# Values estimated by a neural network

Q: What does ML-r2SCAN give for C2Nb2Sc (space group Immm, No. 71)?
A: The elastic constant (C44) is 95.8 GPa.

Q: What does ML-r2SCAN give for CuIn2PdSc4 (space group R-3m, No. 166)?
A: The resistivity times mean free path is 16.2 ×10⁻¹⁶ Ω m².